These calculated values have been blurred a little, so none is exact

approximate HSE06 predicts that a F_C substitution paired with a vacant Si site in 4H-SiC has a ε(-2/-3) above the valence band maximum of 2.9 eV.
approximate HSE06 predicts that a S_O substitution beside Cu in place of one Zn atom in wurtzite ZnO (remark: Cu_Zn–S_O can rearrange into a lower defect) has a thermodynamic charge transition level (+2/+1) from the valence band of 0.39 eV.
approximate HSE06 predicts that Zn on Al's site next to a vacancy of O in α-Al2O3 (remark: at or just beyond a band edge in HSE06) has a transition level above valence band (-1/-2) of 7.64 eV.
approximate HSE06 predicts that the H_i defect immediately neighbouring a single As atom replacing Si in α-quartz SiO2 (remark: As_Si–H_i(+2) is lower with its parts further apart) has a transition level for +2/0 relative to the VBM of 1.57 eV.